Learned estimates of DFT results:

| Formula | Symmetry | Case | Method | Remark | Result |
|---|---|---|---|---|---|
| Sr3Bi2O | Pbam, #55 | - | ML-HSE | - | estimated VBM–CBM gap 0.31 eV |
| Nb3Ir on c-BN(110) | - | - | ML-r²SCAN | - | areal energy density of the interface 3.83 J m⁻² |
| Fe | Pm-3n, #223 | dilute-limit Ga incorporation | ML-r²SCAN | - | solution enthalpy referenced to the pure solute element -0.38 eV |
| ZnBeSi2N4 | I-4, #82 | chromium incorporated on the zinc sublattice (Cr(Zn)) | ML-r2SCAN with HSE06 band edges | further charges may be stable | charge-state transition level (+1/0) referenced to the VBM 2.78 eV |
| Ga3AlSe6 | P2/m, #10 | - | ML-r²SCAN | - | r2SCAN high-frequency relative permittivity 6.42 |
| junction between Ga0.1875In0.8125As and Ga0.375In0.625P (substrate: GaSb(110)) | - | - | ML-HSE06+SOC | this method failed a lab check | electron barrier from In0.8125Ga0.1875As into In0.625Ga0.375P 0.26 eV |
| LiCd2GaSb3Au3Se13 | P21/c, #14 | lithium antisite on the cadmium site (Li(Cd)) | ML-r2SCAN+rVV10 with HSE06 band edges | further charges may be stable | acceptor ionization energy (0/-1) 0.10 eV |
| Pt2PdRu | Fm-3m | - | ML-r²SCAN | - | K0 262 GPa |
| amorphous Ta43Al34Pb23 oxide | - | - | ML-r²SCAN | a learned potential made the glass | dielectric constant κ (static) 15.2 |
| LaCuOSe | P4/nmm, #129 | - | ML-r²SCAN | - | low-frequency dielectric constant 19.6 |
| Si (001) with a HfB2 overlayer, with interfacial F | - | - | ML-r²SCAN | - | areal energy density of the interface 1.32 J m⁻² |
| BaGdPt4(110) surface | F-43m, #216 | - | ML-r²SCAN | - | surface formation energy 1.17 J m⁻² |